Learned estimates of DFT results for known or invented materials (not simulated directly):

With ML-r2SCAN+D4, we obtain for As8 Bi8 O22 S1 Se1 (space group P-1) (remark: without LO-TO splitting) a highest optical phonon frequency at Γ of 739 cm⁻¹.
With ML-r2SCAN, we obtain for CoPt2O6 (space group Cmmm) (remark: without LO-TO splitting) a highest optical phonon frequency at Γ of 722 cm⁻¹.